Q: What does ML-r2SCAN with HSE06 band edges give for As replacing Se (As_Se) in MgZnSe2 [Pmn21] (growth conditions most conducive to defect formation) (remark: further charges may be stable)?
A: The defect formation energy with E_F halfway between the VBM and CBM is 0.9 eV.

Task: estimate the ML-r2SCAN with HSE06 band edges result for S replacing P (S_P) in rhodium diphosphide [P21/c] (growth conditions most conducive to defect formation) (remark: further charges may be stable).
Answer: defect formation energy with E_F halfway between the VBM and CBM 0.4 eV

Task: estimate the ML-r2SCAN+rVV10 with HSE06 band edges result for the Zn self-interstitial (Zn_i) in CdZn3Te4 [Pmn21] (growth conditions most conducive to defect formation) (remark: further charges may be stable).
Answer: defect formation energy with E_F halfway between the VBM and CBM 2.1 eV

Q: What does ML-r2SCAN with HSE06 band edges give for Sc on Zn's site in Hg2CdZnTe4 [I-42m] (in the growth that favours it most) (remark: further charges may be stable)?
A: The defect formation energy with E_F halfway between the VBM and CBM is 0.7 eV.

Task: estimate the ML model of the study of a defect (r2SCAN+rVV10, against HSE06's band edges) result for interstitial Cu in NaZnInSe3 [Cm] (remark: further charges may be stable).
Answer: defect formation energy for a midgap Fermi level, minimized over the allowed atomic chemical potentials 0.7 eV

Task: estimate the ML model of the study of a defect (r2SCAN+rVV10, against HSE06's band edges) result for interstitial Cl (Cl_i) in aluminum orthoborate [R-3c] (remark: further charges may be stable).
Answer: defect formation energy for a midgap Fermi level, minimized over the allowed atomic chemical potentials 8.7 eV

Q: What does ML-r2SCAN+rVV10 with HSE06 band edges give for Sb replacing Te (Sb_Te) in Si3Ge2Te6S3 [P1] (growth conditions most conducive to defect formation) (remark: further charges may be stable)?
A: The defect formation energy with E_F halfway between the VBM and CBM is 1.2 eV.

Q: What does ML-r2SCAN with HSE06 band edges give for interstitial H (H_i) in BeB2C2 [I-42d] (growth conditions most conducive to defect formation) (remark: further charges may be stable)?
A: The defect formation energy with E_F halfway between the VBM and CBM is 2.0 eV.

Q: What does an ML model of the study of a defect (r2SCAN+rVV10, against HSE06's band edges) give for Mn on Si's site in SiS2 [P-3m1] (remark: further charges may be stable)?
A: The defect formation energy for a midgap Fermi level, minimized over the allowed atomic chemical potentials is 0.0 eV.

Q: What does ML-r2SCAN with HSE06 band edges give for Ga vacancy in Ga3AlAs4 [P-43m] (in the growth that favours it most) (remark: further charges may be stable)?
A: The defect formation energy with E_F halfway between the VBM and CBM is 2.5 eV.

Q: What does ML-r2SCAN with HSE06 band edges give for interstitial Pt in PtSe [P42/mmc] (in the growth that favours it most) (remark: further charges may be stable)?
A: The defect formation energy with E_F halfway between the VBM and CBM is 2.7 eV.

Q: What does an ML model of the study of a defect (r2SCAN, against HSE06's band edges) give for N replacing O (N_O) in scandium disilicate [Fd-3m] (remark: further charges may be stable)?
A: The defect formation energy for a midgap Fermi level, minimized over the allowed atomic chemical potentials is 1.7 eV.

Task: estimate the ML-r2SCAN+rVV10 with HSE06 band edges result for As on Se's site in Rb4Th2(P2Se6)3 [P-1] (in the growth that favours it most) (remark: further charges may be stable).
Answer: defect formation energy with E_F halfway between the VBM and CBM 1.1 eV

Q: What does ML-r2SCAN with HSE06 band edges give for N replacing Si (N_Si) in calcium metasilicate [P-1] (growth conditions most conducive to defect formation) (remark: further charges may be stable)?
A: The defect formation energy with E_F halfway between the VBM and CBM is 5.4 eV.

Q: What does ML-r2SCAN+rVV10 with HSE06 band edges give for an Al antisite on the Tm site (Al_Tm) in Na3Tm2AlSe6 [C2/m] (growth conditions most conducive to defect formation) (remark: further charges may be stable)?
A: The defect formation energy with E_F halfway between the VBM and CBM is 0.3 eV.

Q: What does ML-r2SCAN with HSE06 band edges give for C replacing S (C_S) in lanthanum disulfide [Pnma] (growth conditions most conducive to defect formation) (remark: further charges may be stable)?
A: The defect formation energy with E_F halfway between the VBM and CBM is 3.7 eV.

Task: estimate the ML-r2SCAN with HSE06 band edges result for a Mg antisite on the Hf site (Mg_Hf) in Mg2Hf5O12 [P1] (growth conditions most conducive to defect formation) (remark: further charges may be stable).
Answer: defect formation energy with E_F halfway between the VBM and CBM -0.2 eV

Q: What does ML-r2SCAN+rVV10 with HSE06 band edges give for N on S's site in P2S7 [P21/c] (in the growth that favours it most) (remark: further charges may be stable)?
A: The defect formation energy with E_F halfway between the VBM and CBM is 1.8 eV.

Q: What does an ML model of the study of a defect (r2SCAN, against HSE06's band edges) give for a Ce vacancy (V_Ce) in Cs2CeW3O12 [R-3m] (remark: further charges may be stable)?
A: The defect formation energy for a midgap Fermi level, minimized over the allowed atomic chemical potentials is 5.3 eV.

Task: estimate the ML-r2SCAN+rVV10 with HSE06 band edges result for P on S's site in GeSeS [P21/c] (in the growth that favours it most) (remark: further charges may be stable).
Answer: defect formation energy with E_F halfway between the VBM and CBM 1.1 eV

Task: estimate the ML-r2SCAN+rVV10 with HSE06 band edges result for Na replacing Sn (Na_Sn) in Ag2HgSnTe3S [Cm] (growth conditions most conducive to defect formation) (remark: further charges may be stable).
Answer: defect formation energy with E_F halfway between the VBM and CBM 2.0 eV

Q: What does ML-r2SCAN with HSE06 band edges give for a Se vacancy (V_Se) in Ag2CdSiSeS3 [Cm] (growth conditions most conducive to defect formation) (remark: further charges may be stable)?
A: The defect formation energy with E_F halfway between the VBM and CBM is 1.7 eV.

Task: estimate the ML model of the study of a defect (r2SCAN, against HSE06's band edges, with one trapped carrier's self-interaction removed) result for Sr replacing Tm (Sr_Tm) in BaTm2O4 [Cmcm] (remark: further charges may be stable).
Answer: defect formation energy for a midgap Fermi level, minimized over the allowed atomic chemical potentials 0.1 eV

Q: What does ML-r2SCAN with HSE06 band edges give for Al replacing Zn (Al_Zn) in MgZnS2 [P-4m2] (growth conditions most conducive to defect formation) (remark: further charges may be stable)?
A: The defect formation energy with E_F halfway between the VBM and CBM is -0.6 eV.

Task: estimate the ML-r2SCAN with HSE06 band edges result for a S vacancy (V_S) in Cu2HgSiSe2S2 [C2] (growth conditions most conducive to defect formation) (remark: further charges may be stable).
Answer: defect formation energy with E_F halfway between the VBM and CBM 1.2 eV

Task: estimate the ML model of the study of a defect (r2SCAN, against HSE06's band edges) result for interstitial H in Ga2SiSe [I-42d] (remark: further charges may be stable).
Answer: defect formation energy for a midgap Fermi level, minimized over the allowed atomic chemical potentials 1.6 eV

Q: What does ML-r2SCAN with HSE06 band edges give for La on Ca's site in Ca3MgO4 [Cmmm] (in the growth that favours it most) (remark: further charges may be stable)?
A: The defect formation energy with E_F halfway between the VBM and CBM is -0.6 eV.

Task: estimate the ML-r2SCAN+rVV10 with HSE06 band edges result for Cd replacing In (Cd_In) in In4HgSb2Te2Se4 [P1] (growth conditions most conducive to defect formation) (remark: further charges may be stable).
Answer: defect formation energy with E_F halfway between the VBM and CBM 0.4 eV

Q: What does ML-r2SCAN+rVV10 with HSE06 band edges give for Ce replacing In (Ce_In) in InAlAs2 [R3m] (growth conditions most conducive to defect formation) (remark: further charges may be stable)?
A: The defect formation energy with E_F halfway between the VBM and CBM is 2.5 eV.

Task: estimate the ML-r2SCAN with HSE06 band edges result for F replacing O (F_O) in magnesium titanate [R-3] (growth conditions most conducive to defect formation) (remark: further charges may be stable).
Answer: defect formation energy with E_F halfway between the VBM and CBM -1.0 eV

Task: estimate the ML-r2SCAN with HSE06 band edges result for H on O's site in BaCO3 [Pnma] (in the growth that favours it most) (remark: further charges may be stable).
Answer: defect formation energy with E_F halfway between the VBM and CBM 1.9 eV